formula, symmetry, functional, rigidity modulus [GPa]
ScZr8TiAs12, "P-1, triclinic", ML-r2SCAN, 63
Cu5AlSn3, "P6_3/mcm, hexagonal", ML-r2SCAN, 32.8